Estimates, from a fitted model

Recall that the ML-estimated Debye characteristic temperature of CeCu2P2 is 347 kelvins.
Recall that the ML-estimated transverse sound velocity of Sm2Ge2O7 is 3.04 km/sec.